Machine-learning estimates for known or invented materials (not simulated directly):

We ran ML-DFT (r2SCAN) on monoclinic Ac₂Cd₂O₅ in C2/c, No. 15 and found that its bulk modulus is 106 GPa.

When a neutral Te vacancy in Ga2Hg3Te2Se4 in R3 (Te-rich) is calculated with ML-r2SCAN+rVV10, the formation energy is 1.44 eV.